Machine-learning estimates, not calculations

[estimated hybrid DFT (HSE06)] bixbyite diindium trioxide, P substituting for O paired with Ti substituting for In: association energy for (P_{O}–Ti_{In})[+6] formed from P_{O}[+5] + Ti_{In}[+1] (energy released on pairing) = -0.78 eV
[estimated hybrid DFT (HSE06)] cubic MgO (magnesium monoxide) (space group No. 225), Ga substituting for Mg paired with an interstitial Mn atom (remark: shallow levels aren't counted): (+1/0) CTL above the VBM = 5.2 eV
[surrogate hybrid DFT (HSE06)] o-hafnium(IV) oxide (space group No. 29), Ba substituting for Hf paired with N substituting for O: association energy for (Ba_{Hf}–N_{O})[−1] formed from Ba_{Hf}[−2] + N_{O}[+1] (energy released on pairing) = 1.35 eV
[ML-predicted DFT (r2SCAN)] SnO (space group P4/nmm), N migration by the interstitial mechanism, tetragonal, charge 0: migration barrier = 1.3 eV
[estimated hybrid DFT (HSE06)] 4H-SiC (space group P63mc), Ta on C's site next to vanadium (V, which isn't a vacancy) on Si's site: association energy for Fermi energy at mid-gap (energy released on pairing) = 1 eV
[ML-estimated hybrid DFT (HSE06)] wurtzite gallium mononitride, interstitial Na atom paired with an interstitial Ni atom: association energy for Fermi energy at the valence band edge (energy released on pairing) = -0.85 eV
[ML-estimated hybrid DFT (HSE06)] α-quartz SiO2 (space group P3221), Zr on Si's site next to interstitial Fe: association energy for neutral pair from neutral constituents (energy released on pairing) = 0.5 eV
[ML-estimated hybrid DFT (HSE06)] sinoite (disilicon dinitride oxide), Be substituting for Si paired with P substituting for O: association energy for (Be_{Si}–P_{O})[+2] formed from Be_{Si}[0] + P_{O}[+2] (energy released on pairing) = 5.44 eV